Estimated by a model fitted to DFT

1. Pca21 hafnium oxide (210) with a Pm-3m BaNbO3 (111) overlayer: ML-predicted r²SCAN+rVV10 (remark: this method failed a lab check: work of separation) work of separation per unit area 2.13 J/m2
2. gold (001)/dimolybdenum nitride (001) (anti-anatase type) stack: ML-predicted r²SCAN+rVV10 (remark: this method has passed no lab check, and failed one on pairs that react) interface separation energy 2.74 J/m2